Output of a DFT surrogate for possibly hypothetical materials (not simulated directly):

ML-DFT-r2SCAN run on Pd2PtZn5 (I4/mmm, no. 139) finished: Drude plasma energy ħΩ_p = 6.9 eV
ML-r2SCAN, from the Fermi surface run on MgRu5Al6 (Immm, no. 71) finished: direction-averaged plasma frequency = 3.7 eV
ML-DFT-r2SCAN run on Sc2Mg3Hf3 (P2_1, no. 4) finished: Drude plasma energy ħΩ_p = 2.0 eV
ML-r2SCAN+rVV10 run on Ba2ZnPd (P4/nmm, no. 129) finished: Drude plasma energy ħΩ_p = 2.4 eV
ML-DFT-r2SCAN run on Rh2ZnSi (P4/mmm, no. 123) finished: Drude plasma energy ħΩ_p = 5.3 eV
ML-DFT-r2SCAN run on Y5Ir19P12 (P-62m, no. 189) finished: Drude plasma energy ħΩ_p = 2.1 eV
ML-DFT-r2SCAN run on ScNb4V8Sb2 (I4/mmm, no. 139) finished: Drude plasma energy ħΩ_p = 2.5 eV
ML-r2SCAN, from the Fermi surface run on Ge3AsTe4 (Pmmm, no. 47) finished: direction-averaged plasma frequency = 6.2 eV
ML-DFT-r2SCAN run on ScIrB4 (Pbam, no. 55) finished: Drude plasma energy ħΩ_p = 3.1 eV
ML-DFT-r2SCAN run on Sc2VRu5B2 (P-4m2, no. 115) finished: Drude plasma energy ħΩ_p = 3.7 eV
ML-DFT-r2SCAN run on Zr3Pt7Ga4 (P-42c) finished: Drude plasma energy ħΩ_p = 2.6 eV
ML-DFT-r2SCAN run on Zn9Ga6Sn13Ir4 (Cmcm, no. 63) finished: Drude plasma energy ħΩ_p = 3.1 eV